# Machine-learning estimates for possibly hypothetical materials

Q: What does ML-DFT (r2SCAN) give for Zr₂ScB₃Ru₃ in #51?
A: The bandwidth of hyperbolic dispersion is 0.011 eV.